Properties predicted by machine learning for materials that may not exist:

Compound; Symmetry; Method; Conduction-band density-of-states effective mass [m_0]
tetragonal CaSnTe2; P4/nmm; ML-r2SCAN+rVV10; 0.82
monoclinic Y3Ga9As4H20S2; P2_1/c; ML-r2SCAN+rVV10; 1.74
monoclinic K10Ce5Y2Sc3Se20; P2/m; ML-r2SCAN+rVV10; 4.7
orthorhombic CaNiHgGeSe4; Cmce; ML-HSE06 with spin–orbit coupling; 0.84
trigonal Ra8LaScCo6O24; P3; ML-r2SCAN+U; 8.2
monoclinic LaYCrRuO6; C2/m; ML-r2SCAN+U; 5.4
monoclinic SrMo(PO4)2; C2/m; ML-r2SCAN+U; 11.4
monoclinic Na2Ba(AsO4)F; P2_1/c; ML-r2SCAN+U; 0.47
trigonal Hg3SnSe2F6; P-3m1; ML-r2SCAN+rVV10; 0.57
Mn2Al4O9; C2/c; ML-r2SCAN+U; 8.8
orthorhombic TaH6C7Se2O2; Pbcn; ML-r2SCAN+rVV10; 4.8
monoclinic Rb2K3IO6; C2/m; ML-r2SCAN; 0.52
monoclinic LaInO2Te; P2_1/m; ML-r2SCAN; 0.60
orthorhombic BaRb2ZrS4; I222; ML-r2SCAN; 1.68
LiCoGeS3; P21/m; ML-r2SCAN+rVV10; 2.9
triclinic Li12MnV10O3F39; P1; ML-r2SCAN+U; 15.1
NaSbP2S6; P21/c; ML-r2SCAN; 2.9
trigonal ScCeO2As; P3m1; ML-r2SCAN; 21.1
orthorhombic BaSrTiVSi4O12; Pmn2_1; ML-r2SCAN+U; 1.56
monoclinic K2NpAg2Se3S; Pm; ML-r2SCAN; 7.0
trigonal Fr3TlMg2Cl8; P-3m1; ML-r2SCAN+U+rVV10; 1.11
orthorhombic Ga2SnTe3Se; Cmcm; ML-r2SCAN; 0.59
FrCs4CuBiSb; R-3m; ML-r2SCAN+rVV10; 0.248
rhombohedral KAu6UO6; R-3m; ML-r2SCAN+U; 2.15